Estimates, from a fitted model

# ML-estimated band gap [eV]; ML-estimated highest zone-centre phonon frequency [meV]
FeBiSe0.75S2.25O9: 2.42 144
Cu2S5: 1.45 61.1
C3Ga8N4: 1.72 107
FeHfO6Sb: 2.37 97.6
CsTa3(SO6)2: 3.94 141
INTe: 1.74 110
cesium neodymium niobium oxide (CsNd2NbO6): 4.18 94.6
Ba3ClFeSe4: 1.34 34.0